Estimates for ideal, clean interfaces

Formula; Theory; Remark; Work of interfacial separation [J/m^2]
tetragonal MoB (001)/tetragonal W₅Si₃ (100) stack; ML-estimated r2SCAN+rVV10; -; 3
orthorhombic Y₃Ge₄ (001)/monoclinic SrGa₄O₇ (001) stack; ML-estimated r2SCAN+rVV10; this method failed a lab check: work of separation; 1.64
Pm-3n Nb3Te(110) on Pm-3m PrCd(110); ML-estimated r2SCAN+rVV10; -; 2.88
P6/mmm CoSn(10-10) on P-3m1 Sb2Te(0001); ML-estimated r2SCAN+rVV10; -; 1.22